ML-r2SCAN predicts that Y4Sn4IrPd6 (space group C2/m) has an estimated E$_{gap}$ of 0.0 eV.
ML-r2SCAN gives Zr$_5$Al$_2$Co$_4$B$_4$ (space group P$\bar{3}$m1, #164) an estimated E$_{gap}$ of 0.0 eV.
ML-r2SCAN gives Hf$_4$Sn$_3$PdRu$_3$ (space group I4/m, #87) an estimated E$_{gap}$ of 0.0 eV.
ML-r2SCAN predicts that Rh$_2$VGa (space group Fm$\bar{3}$m, #225) has an estimated E$_{gap}$ of 0.0 eV.